Estimates, from a fitted model

Columns: ML-estimated atomic volume [Å³]; ML-estimated hardness [GPa]
NiSiN2 | 9.63, 16.1
K3NiPCO7 | 14.17, 2.84
AlSCl | 22.9, 1.73
ZrSi2Ir | 15.38, 10.7
molybdenum strontium oxide MoSr2O5 | 14.79, 4.45
lithium calcium germanide LiCaGe [P-6m2] | 22.0, 3.47
Na3CO3F | 12.07, 1.52
rubidium titanium oxide Rb6Ti2O7 | 21.1, 2.02